These calculated values have been blurred a little, so none is exact.

Density functional theory with approximate HSE06 (VASP, unrelaxed, k points: 2) puts the shift of the electron barrier for the P-for-Si substitution at plane 5, site 1 (4-fold coordinated by Si) in a-Ti0.33Si0.67-on-Si contact sample 1 at about -1.17 eV.
At the approximate HSE06 with spin–orbit coupling level, the shift of the electron barrier for Si0.5Ge0.5 contacted by an amorphous Ti0.50(Si,Ge)0.50 film containing gallium on germanium site 3 (adjacent to 5 Ti, 1 Ge and 1 Si, sample 13) is 0.19 eV.
Question: For sample 3 of the interface between amorphous Ti0.50(Si,Ge)0.50 and the underlying Si0.5Ge0.5 with Ga-for-Ge substitution in the film (site 13, adjacent to 8 Ti and 1 Si), what is the shift of the electron barrier in approximate HSE06 with spin–orbit coupling? Answer: about -0.11 eV.
Checked the approximate r2SCAN (VASP, unrelaxed, cutoff ev: 500, datasets: semicore) shift of the electron barrier for Ga for Si in plane 2 (site 6, with 2 Ti and 4 Si as neighbours) at a contact of amorphous Ti0.50Si0.50 on Si, wide sample 3 and got about 0.0 eV.
Next is the In-for-Si substitution at plane 4, site 4 (4-fold coordinated by Si) in a-Ni0.50Si0.50-on-Si contact sample 3, where approximate r2SCAN (VASP, relaxed, spin orbit: False) puts the shift of the electron barrier at 0.3 eV.
Entry for the P-for-Si substitution at plane 2, site 1 (4-fold coordinated by Si) in a-Ni0.50Si0.50-on-Si contact sample 3: approximate r2SCAN (Ansatz, on VASP's structure, k points: 4) shift of the electron barrier = about -0.59 eV.
Modelling the B-for-Si substitution at plane 3, site 1 (4-fold coordinated by Si) in a-Ti0.50Si0.50-on-Si contact sample 21 with approximate r2SCAN (VASP, relaxed, k points: 6), one finds that the shift of the electron barrier is 0.54 eV.
As for S for Si in the film (site 2, with 4 Si as neighbours) at a contact of amorphous Ti0.50Si0.50 on Si, sample 18, the shift of the electron barrier with approximate HSE06 with spin–orbit coupling comes out at -0.9 eV.
Going by approximate r2SCAN (Ansatz, on VASP's structure), the shift of the electron barrier for the As-for-Si substitution at plane 4, site 1 (4-fold coordinated by Si) in a-Ti0.50Si0.50-on-Si contact sample 3 should be -0.27 eV.
